# Neural-network predictions for possibly hypothetical materials

ML-DFT-r2SCAN run on Fe3Al on amorphous HfO2 (remark: a learned potential made the glass) finished: W_sep (unrelaxed) = 2.3 J m⁻²